Estimates for ideal, clean interfaces

surrogate r2SCAN+rVV10 gives I4/m Nb21S8(100) on P63/mmc Zr3Al3C5(0001) a work of interfacial separation of 2.64 J/m2.
surrogate r2SCAN+rVV10 gives trigonal Ni2In3(01-11)/α-V3S(110) a work of interfacial separation of 2.63 J/m2.
surrogate r2SCAN+rVV10 gives orthorhombic Sr3As4(110)/cubic SrS(100) a work of interfacial separation of 0.57 J/m2.
surrogate r2SCAN+rVV10 predicts that tetragonal Fe2B(101)/L12 CuAu3(110) has a work of interfacial separation of 3.15 J/m2.
surrogate r2SCAN+rVV10 gives cubic YB12(110)/cubic RbI(100) (remark: this method failed a lab check: work of separation) a work of interfacial separation of 0.52 J/m2.
surrogate r2SCAN+rVV10 predicts that Cmc21 WP2(021) on R-3c Ga2O3(10-11) (remark: this method failed a lab check: work of separation) has a work of interfacial separation of 1.48 J/m2.
surrogate r2SCAN+rVV10 predicts that monoclinic GaTe(20-1)/cubic GaSb(100) has a work of interfacial separation of 0.21 J/m2.
surrogate r2SCAN+rVV10 predicts that cubic RbCaF3(100)/cubic NaF(100) has a work of interfacial separation of 0.84 J/m2.
surrogate r2SCAN+rVV10 gives cubic TbHg(110)/ferroelectric orthorhombic ZrO2(210) (remark: this method failed a lab check: work of separation) a work of interfacial separation of 1.92 J/m2.
surrogate r2SCAN+rVV10 predicts that 1T-PtTe2(0001)/monoclinic V2O5(001) (remark: this method failed a lab check: work of separation) has a work of interfacial separation of 0.39 J/m2.
surrogate r2SCAN+rVV10 predicts that P63/m Nb3Se4(11-20) on Fm-3m CdO(100) (remark: this method failed a lab check: work of separation) has a work of interfacial separation of 0.82 J/m2.
surrogate r2SCAN+rVV10 gives hexagonal Pd2Si(11-21)/cubic ZrMo2(111) a work of interfacial separation of 4.42 J/m2.
surrogate r2SCAN+rVV10 predicts that cubic ScSb(100)/cubic ZrN(100) has a work of interfacial separation of 1.28 J/m2.
surrogate r2SCAN+rVV10 predicts that hexagonal BeO(11-20)/rhombohedral Y6WO12(10-11) has a work of interfacial separation of 1.5 J/m2.
surrogate r2SCAN+rVV10 predicts that orthorhombic InGaN2(010) [wurtzite (10-10)]/rhombohedral YOF(0001) has a work of interfacial separation of 0.69 J/m2.
surrogate r2SCAN+rVV10 gives tetragonal NbAs(101)/zircon-type TbVO4(110) (remark: this method failed a lab check: work of separation) a work of interfacial separation of 1.36 J/m2.
surrogate r2SCAN+rVV10 predicts that fcc Au(100)/cubic K2Pt(111) (remark: this method failed a lab check: work of separation) has a work of interfacial separation of 1.07 J/m2.
surrogate r2SCAN+rVV10 gives monoclinic Nb6C5(11-1)/rock-salt PaN(111) a work of interfacial separation of 4.01 J/m2.
surrogate r2SCAN+rVV10 predicts that Ga(010) on VC(110) (rock salt structure) (remark: this method has passed no lab check, and failed one on pairs that react) has a work of separation (WoS) of 2.97 J/m2.
surrogate r2SCAN+rVV10 gives cubic Mo3Ge(111)/pyrochlore Bi2Ru2O7(111) a work of interfacial separation of 3.44 J/m2.
surrogate r2SCAN+rVV10 gives hexagonal YB2(10-10)/hexagonal ZnO(0001)A (remark: this method failed a lab check: work of separation) a work of interfacial separation of 3.8 J/m2.
surrogate r2SCAN+rVV10 predicts that tetragonal Zr2Ni(101)/cubic PbS(100) (remark: this method failed a lab check: work of separation) has a work of interfacial separation of 2.51 J/m2.
surrogate r2SCAN+rVV10 gives Im-3m Cs(110) on Fm-3m ScB12(110) a work of interfacial separation of 1.29 J/m2.
surrogate r2SCAN+rVV10 gives CdF2(111) (fluorite structure) covered by Rh(111) (remark: this method failed a lab check: a work of adhesion's change between two substrates) a work of separation (WoS) of 0.98 J/m2.